Estimated by a model fitted to DFT

compound	symmetry	case	theory	remark	result
β-Ga2O3	C2/m, no. 12	missing Ga atom paired with a Co interstitial	surrogate HSE06	-	binding energy (positive if they attract) (v_Ga(0) + Co_i(+2) → v_Ga–Co_i(+2)) 2.4 eV
tetragonal TiSrO3	-	Fe-on-Sr substitution paired with a W-on-Ti substitution	ML-estimated HSE06	shallow levels aren't counted	transition level above valence band (+1/0) 3 eV
3C-SiC	-	Cl-on-C substitution paired with a N-on-C substitution	estimated HSE06	shallow levels aren't counted	transition level above valence band (+3/+2) 1.2 eV
α-Al2O3	R-3c	Fe on Al's site next to Y on Al's site	surrogate HSE06	shallow levels aren't counted	transition level above valence band (+1/0) 1.27 eV
HfO2	Pca21	N migration by the vacancy mechanism, polar orthorhombic, on O's site, paired with a vacancy of O, charge -1	ML-predicted HSE06	-	migration barrier 2.99 eV
2H-MoS2	P63/mmc	Si on Mo's site next to interstitial Ni	surrogate HSE06	-	binding energy (positive if they attract) (Si_Mo(-1) + Ni_i(0) → Si_Mo–Ni_i(-1)) 1.24 eV
diamond cubic Si	-	Cr interstitial paired with a Li interstitial	ML-HSE06	shallow levels aren't counted	transition level above valence band (+2/+1) 0.63 eV
rock-salt MgO	-	Li-on-Mg substitution paired with a Sb-on-Mg substitution	surrogate HSE06	shallow levels aren't counted	transition level above valence band (0/-2) 5.88 eV
monoclinic ZnGaInO4	P2/m, no. 10	Mn-on-Ga substitution paired with a missing Zn atom, ordered alloy	surrogate HSE06	-	binding energy (positive if they attract) (Mn_Ga(0) + v_Zn(0) → Mn_Ga–v_Zn(0)) 0.88 eV
cubic Sc2O3	Ia-3	Fe on Sc's site next to Ge on Sc's site	ML-predicted HSE06	-	binding energy (positive if they attract) (Fe_Sc(0) + Ge_Sc(+1) → Fe_Sc–Ge_Sc(+1)) 0.15 eV
α-quartz SiO2	-	Ca-on-Si substitution paired with a S-on-O substitution	surrogate HSE06	shallow levels aren't counted	transition level above valence band (+1/0) 2.67 eV
2H-WS2	P63/mmc, no. 194	C-on-S substitution paired with a Li-on-W substitution	surrogate HSE06	-	binding energy (positive if they attract) (C_S(0) + Li_W(0) + h⁺ → C_S–Li_W(+1)) 1.55 eV
wurtzite ZnO	-	Ta-on-Zn substitution paired with a missing O atom	ML-HSE06	shallow levels aren't counted	transition level above valence band (+2/+1) 2.07 eV
C	Fd-3m	N on C's site next to O on C's site	surrogate HSE06	-	binding energy (positive if they attract) (N_C(+1) + O_C(0) → N_C–O_C(+1)) 2.51 eV
hexagonal La2O3	P-3m1, no. 164	migration of the vanadium interstitial, charge state +1	estimated r²SCAN	-	migration barrier 1.28 eV
zinc-blende Si0.5Ge0.5	-	C-on-Si substitution paired with a Cu interstitial, ordered alloy	estimated HSE06	shallow levels aren't counted	transition level above valence band (0/-1) 0.88 eV
Cu2O	Pn-3m	W migration by the interstitial mechanism, cuprite, charge +6	estimated HSE06	-	migration barrier 1.66 eV
rhombohedral AlLaO3	-	Ag-on-Al substitution paired with a Mn-on-Al substitution	surrogate HSE06	shallow levels aren't counted	transition level above valence band (-2/-3) 3.09 eV
hafnon (HfSiO4)	-	Mn-on-Hf substitution paired with a Fe interstitial	estimated HSE06	-	binding energy (positive if they attract) (Mn_Hf(-2) + Fe_i(0) → Mn_Hf–Fe_i(-2)) 0.87 eV
baddeleyite (ZrO2)	-	Ti-on-Zr substitution paired with a Li interstitial	estimated HSE06	-	binding energy (positive if they attract) (Ti_Zr(0) + Li_i(+1) → Ti_Zr–Li_i(+1)) 0.35 eV
cubic GaAs	-	Nb-on-Ga substitution paired with a Zn-on-Ga substitution	ML-HSE06	shallow levels aren't counted	transition level above valence band (0/-1) 1.01 eV
TiO2	P42/mnm	Pd migration by the interstitial mechanism, rutile, charge 0	ML-estimated r²SCAN	-	migration barrier 0.7 eV
zinc-blende CdTe	F-43m, no. 216	migration of the Co interstitial, charge state 0	ML-estimated r²SCAN	-	migration barrier 0.36 eV
monoclinic ordered Hf0.5Zr0.5O2	Pc, no. 7	N-on-O substitution paired with a Na-on-Hf substitution, ordered alloy	ML-estimated HSE06	shallow levels aren't counted	transition level above valence band (-2/-4) 2.78 eV
2H-WSe2	-	N-on-Se substitution paired with a P-on-Se substitution	surrogate HSE06	shallow levels aren't counted	transition level above valence band (0/-1) 0.47 eV
Ni	Fm-3m	As migration by the vacancy mechanism, fcc, on Ni's site, paired with a vacancy of Ni	ML-predicted r²SCAN	-	migration barrier 1.23 eV
α-quartz GeO2	P3121	interstitial Cl next to interstitial Na	surrogate HSE06	shallow levels aren't counted	transition level above valence band (+2/+1) 2.53 eV
bixbyite In2O3	Ia-3, no. 206	Sn-on-In substitution paired with a Co interstitial	ML-predicted HSE06	-	binding energy (positive if they attract) (between neutral defects) -0.43 eV
BN	F-43m	Ba on B's site next to S on N's site	ML-estimated HSE06	-	binding energy (positive if they attract) (Ba_B(0) + S_N(+1) → Ba_B–S_N(+1)) 0.55 eV
YOF	R-3m	Ca migration by the vacancy mechanism, rhombohedral, on Y's site, paired with a vacancy of Y, charge -4	estimated r²SCAN	-	migration barrier 2.85 eV
sinoite (Si2N2O)	-	Cl-on-N substitution paired with a Co interstitial	ML-predicted HSE06	-	binding energy (positive if they attract) (Cl_N(0) + Co_i(+1) → Cl_N–Co_i(+1)) 0.66 eV
alpha-BeO	-	Zn-on-Be substitution paired with a Zn-on-Be substitution	estimated HSE06	-	binding energy (positive if they attract) (between neutral defects) -0.02 eV